ML estimates for materials that may not exist (not simulated directly).

crystal  symmetry  functional  remark  result
AlCa₂NbO₆  #123  ML-HSE06  -  electronic permittivity 4.11
ScGe contact on Si(100), with Ir segregated at the interface  -  ML-r2SCAN with HSE06 band edges  this method failed a lab check  electron barrier 0.29 eV
NaO₈S₂V  #12  ML-r²SCAN  -  mean linear thermal expansion at 300 K 17.9 ppm/K
Be₃GeTi₂  #194  ML-r²SCAN  -  estimated band gap 0.00 eV